Estimates, from a fitted model

For each compound: ML-estimated thermal conductivity [W/m·K]; ML-estimated volume per atom V₀ [Å³]; ML-estimated Debye temperature [kelvins]; ML-estimated enthalpy of formation [eV atom⁻¹]; ML-estimated bulk modulus K [GPa]
cubic Ca₄Ge₁₂Sm (space group Im-3) 11 21.5 302 -0.46 61
CrHg₂O₄ 1.9 15.74 199 -1.29 55
In₂SSe₇Sn₄Zn 0.54 26.3 187 -0.53 33.9
GdHf4P12 4.9 17.46 410 -0.94 123
ZnSnP1.9As0.1 5.7 22.7 357 -0.31 71
MoSe0.91Te1.09 (space group P63/mmc) 15 22.6 232 -0.52 44.6
Nd₆O₁₁Si 1.8 14.82 394 -3.71 143
cubic Bi₂Se₄Zn (space group Fd-3m) 0.74 27.1 180 -0.46 46.4
CuCr₀.₉Sn₁.₁S₄ 1.3 18.99 302 -0.64 77
Ga₆Mo₂S₃Se₁₀ 2.0 23.7 228 -0.72 36.0
cubic Cs₀.₇₅Rb₀.₂₅I (space group Fm-3m) 0.8 48.8 117 -1.79 12.1
Al₀.₂₆Ga₀.₇₄As 13 22.6 349 -0.47 75
Zn₀.₄₆Be₀.₅₄Se 9 19.58 344 -0.90 76
AgGa₅S₈ 1.9 21.5 287 -0.85 48.5
Ag₀.₀₂Tl₂.₉₈VSe₄ 0.29 28.8 125 -0.51 25.6
ZnSb4CdSi2 4.4 28.1 248 -0.04 57
Ti2NiO5 3.9 10.81 614 -2.77 179
BaBiFPbSe₃ 0.59 27.5 175 -1.40 36.8
Ge₈In₃Sr₃Zn₆ 10 21.8 258 -0.29 56
hexagonal Pd₄Si₃ (space group P6₃/m) 15 14.35 318 -0.62 169
GeSb₂Zn 7.4 28.1 259 -0.08 57
Ni0.98In0.02F2 9 11.08 460 -2.28 117
cubic AsAl₀.₅In₀.₅ (space group F-43m) 9 25.0 301 -0.44 69
Al₃BaMg₂Sb₅ 2.2 29.1 234 -0.50 41.7
Co₅F₂₁Tb₂ 2.1 13.42 325 -2.77 39.0
AsS₃Si 2.5 23.3 216 -0.50 15.1
CoBeBi 17 15.60 293 0.02 106
Nb₂B₀.₀₇C₀.₉₃S 22 13.77 468 -0.91 206
K₀.₅₅Rb₁.₄₅SiCu₃F₁₂ 1.4 14.07 309 -2.63 37.8
As₃Be₃Y 7.8 16.73 432 -0.66 81
CuSe5 1.5 24.8 182 -0.04 21.5
trigonal In₀.₈₉₂₄Ga₀.₀₇₇₆Se₂ (space group P-3m1) 1.0 26.9 176 -0.51 28.6